Estimated by a model fitted to DFT

At the surrogate HSE06 hybrid DFT level, the (As_Si–Cu_i) defect complex in c-elemental silicon shows a binding energy (Fermi level in the middle of the gap, positive means attraction) of -0.42 eV. According to ML-predicted HSE06 hybrid DFT, the (P_C–Y_C) defect complex in carbon [Fd-3m, no. 227] has a binding energy ((P_C-Y_C)⁺² formed from P_C⁺¹ + Y_C⁺¹, positive means attraction) of -0.29 eV. At the ML-predicted HSE06 hybrid DFT level, the (Co_i–N_i) defect complex in wurtzite beryllium monoxide shows a binding energy ((Co_i-N_i)⁺² formed from Co_i⁺² + N_i⁰, positive means attraction) of 1.28 eV. At the ML-HSE06 hybrid DFT level, the (F_O–F_O) defect complex in tetragonal strontium titanium trioxide shows a binding energy ((F_O-F_O)⁺² formed from F_O⁺¹ + F_O⁺¹, positive means attraction) of -0.15 eV. At the ML-estimated HSE06 hybrid DFT level, Al on Hf's site next to a vacancy of Hf in monoclinic HfO2 [P21/c] shows a binding energy (Fermi level at the host's own trapped hole's level, positive means attraction) of 0.15 eV. According to ML-predicted HSE06 hybrid DFT, Zr on Zn's site next to interstitial Li in wurtzite ZnO [P63mc] has a binding energy (neutral defects, positive means attraction) of -0.95 eV. At the ML-predicted HSE06 hybrid DFT level, the (Vac_N–Na_i) defect complex in wurtzite aluminium nitride [P63mc, no. 186] shows a binding energy ((Vac_N-Na_i)⁰ formed from Vac_N⁻¹ + Na_i⁺¹, positive means attraction) of 2.04 eV. At the ML-predicted HSE06 hybrid DFT level, the (Bi_Ge–Te_Ge) defect complex in germanium-I shows a binding energy (Fermi level at the valence band maximum, positive means attraction) of -0.69 eV. At the surrogate HSE06 hybrid DFT level, the (Zr_Zn–H_i) defect complex in indium gallium zinc oxide [P2/m, no. 10] (ordered alloy) shows a binding energy (Fermi level in the middle of the gap, positive means attraction) of -0.49 eV. At the ML-estimated HSE06 hybrid DFT level, Si on N's site next to Sn on Si's site in β-Si3N4 [P63/m] shows a binding energy ((Si_N-Sn_Si)⁺³ formed from Si_N⁺² + Sn_Si⁰ + h⁺, positive means attraction) of 3.05 eV. At the ML-HSE06 hybrid DFT level, the (S_O–Ti_Zr) defect complex in monoclinic zirconium(IV) oxide shows a binding energy ((S_O-Ti_Zr)⁰ formed from S_O⁰ + Ti_Zr⁰, positive means attraction) of 0.64 eV. According to surrogate HSE06 hybrid DFT, the (As_Zn–Ca_Zn) defect complex in sphalerite zinc telluride has a binding energy (Fermi level in the middle of the gap, positive means attraction) of 0.23 eV. At the surrogate HSE06 hybrid DFT level, the (Mo_Ga–Zn_Ga) defect complex in beta-gallium sesquioxide shows a binding energy (Fermi level in the middle of the gap, positive means attraction) of 0.9 eV. According to ML-predicted HSE06 hybrid DFT, the (Cd_Al–C_i) defect complex in α-aluminum(III) oxide has a binding energy (neutral defects, positive means attraction) of 3.77 eV. According to surrogate HSE06 hybrid DFT, Te on O's site next to Y on Ti's site in anatase TiO2 [I41/amd] has a binding energy ((Te_O-Y_Ti)⁺¹ formed from Te_O⁺² + Y_Ti⁻¹, positive means attraction) of 0.4 eV. At the ML-HSE06 hybrid DFT level, interstitial C next to interstitial Cu in 4H-SiC [P63mc] shows a binding energy ((C_i-Cu_i)⁺¹ formed from C_i⁰ + Cu_i⁺¹, positive means attraction) of 1.04 eV.